Estimates, from a fitted model

For each compound: ML-estimated static dielectric constant; ML-estimated melting point [K]; ML-estimated atomic volume [Å³]
BrAuO 8.5, 640, 20.8
CaBaTe₂O₇ 13.8, 1500, 14.58
K₂S₇SrTa₂ 28.4, 1300, 25.2
Ag₂MnLu₂EuO₇ 15.3, 1700, 13.67
Sr₂H₄B₆O₁₃ (space group #4) 7.0, 970, 9.55
Al₃La₄ClO₁₀ 19.5, 2100, 13.54
In0.02Ga0.98As 13.0, 1400, 22.7
IrF 8.7, 1200, 13.73
NaTa0.53Nb0.47O3 81, 1800, 12.00
NbTiDyO₆ (space group #62) 30.2, 2000, 12.12
V₃Ir₂K₃O₁₂ 9.3, 1300, 14.87
TiGd₃Li₃O₈ 25.9, 1900, 11.41
YTiSbO6 17.9, 2000, 12.36
Sn₂CuBa₂S₇ 10.7, 1200, 26.7
RuBr₂O 13.8, 700, 21.2
TmBiO₃ 33.2, 1700, 14.81